Estimates, from a fitted model

# ML-estimated formation enthalpy [eV atom⁻¹]; ML-estimated Debye temperature [K]; ML-estimated bulk modulus [gigapascals]; ML-estimated isotropic shear modulus [GPa]
Au3Ta5 = -0.12 244 207 72
AsGd2 (P6_3/mmc, hexagonal) = -1.2 233 64 37.1
Sm2Zn2GeTeO6 = -2.5 337 101 42.7
GdCoO0.5936S2.3744 = -1.6 301 81 41.4
ZnAlBO4 = -2.8 740 192 102
Cs3Al2Cl9 = -2.2 139 10.2 5.01
SO = -0.9 205 9.1 6.5
Ge2N2S = -0.29 442 71 51
molybdenum monocarbide = -0.19 756 351 238
F4RbY = -4.0 306 48.5 22.7
GdSBr = -2.3 198 36.2 18.1
CuO4Tl2 = -0.79 241 126 30.4
Li2Nb3HC3O3 = -1.4 527 146 85
Mg10Zn2PdO14 = -2.6 695 150 97
K0.85Cs0.15F = -2.9 291 30.8 15.3
Ge3Y = -0.53 326 78 43.0
FePtTi2 = -0.60 341 187 66
Li2MnS4Si (I-42m, tetragonal) = -1.2 351 52 20.2
ZrZn6Sn6 = -0.17 259 71 35.2
BrN = 0.23 117 7.5 4.25
zirconium pyroarsenate = -2.2 432 74 42.7
As2S7Zr2 = -1.0 242 26.3 17.8
H8S8Zr = -0.44 233 11.8 6.8
Cr2Ge5 = -0.02 418 106 71
Cs2PtSe8 = -0.55 145 17.4 9.4
BiS0.3Se0.7I (Pnma, orthorhombic) = -0.37 130 23.6 11.7
Ba3O9PRu2 = -2.5 343 105 40.1
As3Au2 = -0.01 194 81 27.5
GdNi0.93Co0.07O2.968 = -2.5 443 171 72
Nb0.57Ta0.43S2 = -1.2 271 56 32.6
Ce0.8Nd0.2O1.925 = -3.8 441 190 79
F22Hf3Sr5 (P2_12_12, orthorhombic) = -4.2 323 64 32.1